We used a machine-learned model to estimate what the named method would give for every value below; these are not calculations or measurements. Some random noise has been added.

According to ML-estimated r2SCAN meta-GGA, the work of adhesion (energy per area to part the interface into relaxed surfaces, leaving the impurity where the energy is lower) for ruthenium aluminide (110) deposited over 12.2 atoms of boron per square nanometre on tungsten carbide-type molybdenum monocarbide (10-10) (remark: not checked against measurements) equals 2.9 J m⁻².
Property: interface segregation energy; system: zinc occupying one Si site at the interface of SiGe(110) with an overlayer of copper (fcc) (remark: an idealized interface); ML-estimated r2SCAN meta-GGA value: -0.83 eV.
Entry for the silicon-on-Te substitution and the zirconium adatom on neighbouring sites in single-layer molybdenum ditelluride: ML-estimated HSE06 hybrid DFT pair binding energy (neutral charge states, negative if unbound) = about 0.2 eV.
Within ML-estimated HSE06 hybrid DFT, the binding energy (positive if they attract) (between neutral defects) for substitutional Zn next to an interstitial Fe atom (Zn$_{\mathrm{Si}}$–Fe$_{\mathrm{i}}$) in diamond cubic Si comes to 2.2 eV.
